Rough figures, taken from calculations and perturbed at random

Compound  Symmetry  System  Theory  Remark  Binding energy (positive if they attract) (Fermi level at the host's own trapped hole's level) [eV]
HfO2  No. 29  nearest-neighbor N_O–Ti_Hf pair  approximate HSE06  the host may rearrange around N_O–Ti_Hf(+5); the host may rearrange around N_O(+7); N_O(+7) may not be converged; the host may rearrange around Ti_Hf(+2)  0.98